Surrogate-model predictions

4H-SiC, Au at a C site next to substitutional Sc on the Si sublattice by ML-predicted HSE06 => energy released by the reaction Au_C(+2) + Sc_Si(0) → Au_C–Sc_Si(+2) 1.61 eV
2H-AlN, nearest-neighbour pair of Fe occupying one Al site and Li at an interstitial site by ML-predicted HSE06 (remark: shallow levels aren't counted) => ε(+1/0) measured down from the conduction band edge 3.15 eV
monoclinic ZrO2 [P21/c], Re in place of one Zr atom paired with a Co interstitial by estimated HSE06 => binding energy (positive if they attract) (Fermi level at the conduction band's bottom) 0.91 eV
B3 AlAs, first-neighbour pair formed by the V_Al defect and Re at a site normally held by Al by surrogate HSE06 => neutral binding energy 1.34 eV
α-Al2O3, Zr-on-Al substitution and P at a site normally held by Al on neighbouring sites by surrogate HSE06 => binding energy (positive if they attract) (P_Al(-4) + Zr_Al(-1) → P_Al–Zr_Al(-5)) 1.99 eV
HfO2 [Pca21], interstitial hydrogen beside a tungsten atom occupying a hafnium site by estimated HSE06 => binding energy associated with W_Hf(0) + H_i(+1) → W_Hf–H_i(+1) 0.14 eV
Hf0.5Zr0.5O2 in hafnia's polar orthorhombic form, with Hf and Zr in alternate (001) planes, 0 state of Fe interstitial by ML-HSE06 => migration barrier 1.5 eV
hexagonal La2O3, Be_La substitutional defect in the first coordination shell of a single P atom replacing La by ML-HSE06 (remark: shallow levels aren't counted) => energy of the -1/-3 transition above the valence band top 4.48 eV
alpha-quartz SiO2, nearest-neighbor pair of sodium on the silicon site and a Ga_O substitution by surrogate HSE06 => binding energy (positive if they attract) (between neutral defects) 8.9 eV
alpha-Ge, C on Ge's site next to F on Ge's site by surrogate HSE06 => charge-conserving binding energy for C_Ge(0) + F_Ge(+1) → C_Ge–F_Ge(+1) 0.91 eV
hexagonal GaN, Re in place of one Ga atom paired with a K interstitial by estimated HSE06 => energy gain upon Re_Ga(+2) + K_i(+1) → Re_Ga–K_i(+3) -0.81 eV
quartz-type GeO2, Lu occupying one Ge site paired with the As-on-O substitution at nearest-neighbour distance by estimated HSE06 => stabilization energy of the pair in As_O(+1) + Lu_Ge(0) → As_O–Lu_Ge(+1) 2.52 eV
bixbyite In2O3, -4 state of Sr_In bound to a nearest-neighbour In vacancy by ML-estimated r2SCAN => migration barrier 2.26 eV
beta-Ga2O3 [C2/m], Na replacing a Ga atom next to Sn on the Ga site by estimated HSE06 (remark: shallow levels aren't counted) => transition level above valence band (0/-1) 1.01 eV
beta-Si3N4 [P63/m], Zr_Si substitutional defect in the first coordination shell of Sn substituting for Si by estimated HSE06 => pair binding energy at total charge 0 -0.09 eV
InGaZnO4 [P2/m], vacancy left by a missing Zn atom as a nearest neighbour of an interstitial Na atom, an ordered alloy by surrogate HSE06 => binding energy (positive if they attract) (v_Zn(+1) + Na_i(+1) → v_Zn–Na_i(+2)) 0.39 eV